Estimates, from a fitted model

The ML-estimated θ_D of SrTiSb2 is 204 K.